Estimates for ideal, clean interfaces

Compound	Functional	Remark	Work of separation [J/m²]
PdGa(111) on top of InN(10-10)	ML-estimated r2SCAN+rVV10	this method failed a lab check: work of separation	2.48
PtGe(001) on top of Co2Si(001)	ML-estimated r2SCAN+rVV10	-	2.91